Compound & Method & Free energy of segregation to grain boundaries [eV] \\
\hline
Tc dissolved in Ag at 800 K & ML-r²SCAN & -0.03 \\
Tc in Ru at 550 K & ML-r²SCAN & -0.09 \\
Re dissolved in Ni at 500 K & ML-r²SCAN & -0.15 \\
N in Cu at 850 K & ML-r²SCAN & -0.57 \\
Ca dissolved in Ni at 650 K & ML-r²SCAN & -1.61 \\
Bi dissolved in Ru at 900 K & ML-r²SCAN & -1.02 \\
C in Pd at 500 K & ML-r²SCAN & -0.27 \\
Ba in Al at 550 K & ML-r²SCAN & -2.25 \\
Hg dissolved in Ni at 800 K & ML-r²SCAN & -0.79 \\
Re in Ni at 850 K & ML-r²SCAN & -0.16 \\
Be in Au at 450 K & ML-r²SCAN & -0.52 \\
Li dissolved in Au at 850 K & ML-r²SCAN & -0.08 \\
Ba dissolved in Ti at 500 K & ML-r²SCAN & -0.63 \\
Hg dissolved in Ag at 400 K & ML-r²SCAN & -0.15 \\
Na in Rh at 850 K & ML-r²SCAN & -0.72 \\
Zr dissolved in Au at 900 K & ML-r²SCAN & -0.18 \\
Ga dissolved in Ru at 700 K & ML-r²SCAN & -0.53 \\
Ge in Ni at 650 K & ML-r²SCAN & -0.37 \\
Y in Ag at 500 K & ML-r²SCAN & -0.43 \\
B in Al at 500 K & ML-r²SCAN & -0.84 \\
K dissolved in Ta at 500 K & ML-r²SCAN & -1.78 \\
F dissolved in Pd at 800 K & ML-r²SCAN & -0.67 \\
I dissolved in Cu at 450 K & ML-r²SCAN & -1.31 \\
Te in Pd at 800 K & ML-r²SCAN & -0.50 \\
Na in Ti at 500 K & ML-r²SCAN & -0.28 \\
Sr in Mo at 850 K & ML-r²SCAN & -2.21 \\
Ir dissolved in Ti at 850 K & ML-r²SCAN & -0.53 \\
Co dissolved in Mo at 800 K & ML-r²SCAN & -1.03 \\
Sr dissolved in Co at 800 K & ML-r²SCAN & -1.98 \\
Ca dissolved in Al at 650 K & ML-r²SCAN & -1.08 \\
Zn dissolved in Pt at 800 K & ML-r²SCAN & 0.02 \\